Estimates for ideal, clean interfaces

- SmRh (111) [Pm-3m]/KCl (110) [Fm-3m] stack: ML-predicted r²SCAN+rVV10 (remark: this method failed a lab check: work of separation) work of separation 0.67 J/m²
- CuS (0001) [P63/mmc]/Mg (0001) [P63/mmc] stack: ML-predicted r²SCAN+rVV10 work of separation 2.7 J/m²
- AgGaTe2 (101) [I-42d]/CdTe (100) [F-43m] stack: ML-predicted r²SCAN+rVV10 work of separation 0.38 J/m²
- Pm-3m YAg(111) on F-43m BeSe(110): ML-predicted r²SCAN+rVV10 (remark: this method failed a lab check: work of separation) work of separation 0.96 J/m²
- Fe3Al2Si4 (010) [Cmcm]/AlPO4 (10-10) [P3121] stack: ML-predicted r²SCAN+rVV10 (remark: this method failed a lab check: work of separation) work of separation 0.98 J/m²
- Rh2S3 (001) [Pbcn]/Cs2GeF6 (110) [Fm-3m] stack: ML-predicted r²SCAN+rVV10 work of separation 0.4 J/m²
- GaS (0001) [P63/mmc]/In6WO12 (12-3-1) [R-3] stack: ML-predicted r²SCAN+rVV10 work of separation 0.36 J/m²
- Ta3Al2C (100) [P4132]/Ba2ZnBi2 (010) [Ibam] stack: ML-predicted r²SCAN+rVV10 (remark: this method failed a lab check: work of separation) work of separation 1.66 J/m²
- CuPd (110) bonded to ZrSi (210) (FeB type): ML-predicted r²SCAN+rVV10 (remark: this method has passed no lab check, and failed one on pairs that react) work of separation 3.44 J/m²
- Mo (100) [Im-3m]/ScPt3 (100) [Pm-3m] stack: ML-predicted r²SCAN+rVV10 work of separation 4.75 J/m²
- ZrN (100) [Fm-3m]/TaP (103) [I41md] stack: ML-predicted r²SCAN+rVV10 work of separation 2.03 J/m²
- Cmcm HfGe2(010) on I4/mmm VNi3(112): ML-predicted r²SCAN+rVV10 work of separation 3.81 J/m²
- P21/c Pd7Se2(10-1) on I-4 ZnGa2S4(100): ML-predicted r²SCAN+rVV10 (remark: this method failed a lab check: work of separation) work of separation 1.44 J/m²
- YCu5 (10-10) [P6/mmm]/IrO2 (110) [P42/mnm] stack: ML-predicted r²SCAN+rVV10 work of separation 4.45 J/m²
- MoSi2 (101) [I4/mmm]/ErMg (111) [Pm-3m] stack: ML-predicted r²SCAN+rVV10 work of separation 3.21 J/m²
- MoTe2 (001) [P21/m]/ZrGe (001) [Pnma] stack: ML-predicted r²SCAN+rVV10 work of separation 0.84 J/m²